Output of a DFT surrogate for possibly hypothetical materials

[ML-r²SCAN] K₂MoO₃Se (C2/m): widest gap in the phonon density of states = 377 cm⁻¹
[ML-r2SCAN+rVV10] K2RbIn2Ga3As6 (Ibam): widest gap in the phonon density of states = 6 cm⁻¹
[ML-r2SCAN+rVV10] AgZnGaS₃ (C2/c): widest gap in the phonon density of states = 18 cm⁻¹
[ML-r2SCAN+rVV10] RbGdSe2 (R-3m): widest gap in the phonon density of states = 1 cm⁻¹
[ML-r²SCAN] Ta3InBi6 (F-43m): widest gap in the phonon density of states = 10 cm⁻¹
[ML-r2SCAN+rVV10] Y(OH)₂Cl (P2₁/m): widest gap in the phonon density of states = 2718 cm⁻¹
[ML-r2SCAN+U] Rb₄Fe₂O₅ (P2₁/c): widest gap in the phonon density of states = 105 cm⁻¹
[ML-r2SCAN+rVV10] K₂RbAlAs₂ (Ibam): widest gap in the phonon density of states = 36 cm⁻¹